1. Nb2SiBi2Se8S2 [R3m]: ML-r²SCANh (remark: without LO-TO splitting) highest Γ-point phonon frequency 521 cm-1
2. triclinic AuIrO$_4$ (gold iridium oxide) [No. 2]: ML-PBE0 (remark: without LO-TO splitting) highest Γ-point phonon frequency 755 cm-1
3. ScMgVO5 [P21/c]: ML-r²SCAN (remark: without LO-TO splitting) highest Γ-point phonon frequency 927 cm-1
4. Fe2CoSb3 [Pnma]: ML-r²SCAN (remark: without LO-TO splitting) highest Γ-point phonon frequency 271 cm-1
5. trigonal NaLaBe$_2$H$_8$ (sodium lanthanum beryllium hydride) [No. 147]: ML-r²SCAN (remark: without LO-TO splitting) highest Γ-point phonon frequency 1948 cm-1
6. CuTiO3 [P21/c]: ML-r²SCAN (remark: without LO-TO splitting) highest Γ-point phonon frequency 739 cm-1
7. La3PInS7 [P63]: ML-r²SCAN (remark: without LO-TO splitting) highest Γ-point phonon frequency 492 cm-1
8. hexagonal Zr$_5$Sn$_3$Si (zirconium tin silicide) [No. 193]: ML-r²SCAN (remark: without LO-TO splitting) highest Γ-point phonon frequency 363 cm-1
9. tetragonal ZnIn$_2$Se$_4$ (zinc indium selenide) [No. 111]: ML-r²SCAN+rVV10 (remark: without LO-TO splitting) highest Γ-point phonon frequency 225 cm-1
10. orthorhombic Cs$_2$LiInAs$_2$ (cesium lithium indium arsenide) [No. 72]: ML-r²SCAN+rVV10 (remark: without LO-TO splitting) highest Γ-point phonon frequency 275 cm-1
11. trigonal Mg$_3$Cu$_2$Zn$_2$As$_4$ (magnesium copper zinc arsenide) [No. 164]: ML-r²SCAN (remark: without LO-TO splitting) highest Γ-point phonon frequency 260 cm-1
12. K14Ba3V9Sb7S42 [Pnma]: ML-r²SCAN+rVV10 (remark: without LO-TO splitting) highest Γ-point phonon frequency 510 cm-1
13. orthorhombic Zn$_3$K$_4$Si$_2$Te$_8$Se$_2$ [No. 74]: ML-r²SCAN+rVV10 (remark: without LO-TO splitting) highest Γ-point phonon frequency 429 cm-1
14. KInS2 [I4/mcm]: ML-r²SCAN (remark: without LO-TO splitting) highest Γ-point phonon frequency 334 cm-1
15. FeScS3 [R3c]: ML-r²SCAN+U (remark: without LO-TO splitting) highest Γ-point phonon frequency 362 cm-1
16. monoclinic Tl$_{12}$InGa$_3$Se$_{12}$ (thallium indium gallium selenide) [No. 11]: ML-r²SCAN (remark: without LO-TO splitting) highest Γ-point phonon frequency 248 cm-1
17. triclinic Mn$_3$Al$_2$Si$_3$ (manganese aluminum silicide) [No. 2]: ML-r²SCAN (remark: without LO-TO splitting) highest Γ-point phonon frequency 485 cm-1
18. BaSrIn2O5 [P-1]: ML-r²SCAN (remark: without LO-TO splitting) highest Γ-point phonon frequency 629 cm-1
19. tetragonal Zn$_4$HgS$_5$ (zinc mercury sulfide) [No. 87]: ML-r²SCAN (remark: without LO-TO splitting) highest Γ-point phonon frequency 288 cm-1
20. monoclinic BaB$_5$O$_7$N [No. 4]: ML-HSE06 (remark: without LO-TO splitting) highest Γ-point phonon frequency 1477 cm-1
21. monoclinic CrVLuBa$_4$O$_{10}$ [No. 6]: ML-r²SCAN (remark: without LO-TO splitting) highest Γ-point phonon frequency 808 cm-1
22. monoclinic BiNa$_2$SbSe$_4$ [No. 5]: ML-r²SCAN (remark: without LO-TO splitting) highest Γ-point phonon frequency 189 cm-1
23. monoclinic MnV$_2$O$_6$ (manganese metavanadate) [No. 15]: ML-r²SCAN+U (remark: without LO-TO splitting) highest Γ-point phonon frequency 964 cm-1
24. HfNi9Si2 [P4/mmm]: ML-r²SCAN (remark: without LO-TO splitting) highest Γ-point phonon frequency 356 cm-1
25. ZnCuO2 [Cmcm]: ML-r²SCAN (remark: without LO-TO splitting) highest Γ-point phonon frequency 609 cm-1
26. trigonal IrFeIn$_3$ZnMn$_6$ [No. 147]: ML-r²SCAN (remark: without LO-TO splitting) highest Γ-point phonon frequency 249 cm-1
27. Li2MgHfTa2W3O18 [P1]: ML-r²SCAN (remark: without LO-TO splitting) highest Γ-point phonon frequency 970 cm-1
28. monoclinic CrP$_2$O$_7$ [No. 4]: ML-r²SCAN+U (remark: without LO-TO splitting) highest Γ-point phonon frequency 1211 cm-1
29. rhombohedral Lu$_2$Mg$_2$Zn$_7$O$_{12}$ (lutetium magnesium zinc oxide) [No. 167]: ML-r²SCAN (remark: without LO-TO splitting) highest Γ-point phonon frequency 643 cm-1
30. triclinic Be$_{12}$Si$_2$Hg$_3$Te$_{15}$S$_4$ [No. 1]: ML-r²SCAN (remark: without LO-TO splitting) highest Γ-point phonon frequency 592 cm-1
31. monoclinic SrTa$_6$Te$_{16}$ (strontium tantalum telluride) [No. 8]: ML-r²SCANh (remark: without LO-TO splitting) highest Γ-point phonon frequency 219 cm-1
32. monoclinic ZrCu$_3$LaCa$_2$Si$_2$O$_{14}$ [No. 5]: ML-HSE06 (remark: without LO-TO splitting) highest Γ-point phonon frequency 976 cm-1